Compound  Space group  Functional  Predicted bandgap energy [eV]
HfMn8Cu6Pd42Rh7  P-62m  ML-r2SCAN  0.00
BMoTe  P1  ML-r2SCAN  0.00
Ag$_2$ZnAl$_2$S$_5$  C222$_1$  ML-r2SCAN+rVV10  2.41
MgAgGe$_4$  P$\bar{1}$  ML-r2SCAN  0.00